Approximate values from a learned model for materials that may not exist.

bismuth scandate–silver tantalate heterointerface on a (001) Ba0.5Pb0.5Zr0.5Ge0.5O3 substrate by an ML model of a dielectric-dependent hybrid+SOC (remark: this method failed a lab check) -> electron barrier from the first layer into the second -0.3 eV
CrPd12Al3 (No. 18), (010) surface plane by ML-r2SCAN -> surface energy 1.7 J/m2
Ho2RhGe3 (No. 70), (113) surface plane by ML-r2SCAN+rVV10 -> surface energy 1.4 J/m2
CuPd(110)/orthorhombic perovskite-structured strontium hafnate (001) stack by ML-r2SCAN+rVV10 (remark: this method failed a lab check) -> work of separation 1.4 J/m²
Ba4Zr3TiO12 (No. 107), migration of the Ba interstitial, ion charge: 2, path: the easiest by ML-HSE06 on a learned potential's paths -> migration barrier 0.1 eV
Sb12SO33 (No. 5), neutral O-site vacancy, O-rich by ML-r2SCAN -> formation energy 2.1 eV
RbTlB2F8 (No. 148) by ML-HSE06 -> predicted band gap 7.6 eV
Tc (technetium) (No. 194), dilute Lu impurity by ML-r2SCAN -> heat of solution from its element 1.0 eV
ZnInGaGeAs2P2 (No. 1) by ML-r2SCAN+rVV10 -> predicted band gap 1.2 eV
V (P4132), dilute Sc solute by ML-r2SCAN -> heat of solution from its element 1.2 eV
Sr3MnO4 (No. 47), neutral Mn-site vacancy, Mn-rich by ML-r2SCAN -> formation energy 2.2 eV
Y3NiPt2In3 (No. 189) by ML-PBEsol -> bulk modulus 109 GPa
CeRhAs (Pnma) by ML-r2SCAN (remark: without LO-TO splitting) -> highest zone-center phonon frequency 223 cm-1
GeSi7As6 (C2/m) by ML-r2SCAN -> mean electron effective mass 0.4 m_e
K3CeBr7 (Cm) by ML-HSE06 -> predicted band gap 2.5 eV
Ag2ZnSnTe4 (I-4), Pm on Ag's site by ML-HSE06 (remark: further charges may be stable; 4f levels left out) -> transition level above valence band (+1/0) 0.7 eV
GeSiAs2 (No. 8) by ML-r2SCAN+rVV10 -> predicted band gap 1.0 eV
amorphous SiO2/HfO2 gate stack with 75% In–25% W oxide dipole layer by ML-r2SCAN (remark: a learned potential made the glass; this method failed a lab check; the HfO2 is largely crystalline) -> threshold shift -0.17 V
Sr2Bi (No. 122) by ML-DD-r2SCANH -> predicted band gap 0.4 eV
BaTi(AsO4)2 (No. 147), As antisite on the Ba site by ML-HSE06 (remark: further charges may be stable) -> transition level above valence band (+1/0) 2.8 eV
Al0.5625Ga0.4375P/In0.125Al0.875As on GaAs(001) by ML-HSE06+SOC (remark: this method failed a lab check) -> electron barrier from the first layer into the second 0.3 eV
non-crystalline Se0.89S0.11 by an ML model of a learned potential -> density 3.8 g/cm³
Bi2(SeO4)3 (No. 15) by ML-r2SCAN -> static dielectric constant 18
Ag2In2Se3S (No. 5), Zn interstitial by an ML model of the study of a defect (r2SCAN+rVV10, against HSE06's band edges) (remark: further charges may be stable) -> defect's formation energy in mid-gap, under the growth that favours it 1.8 eV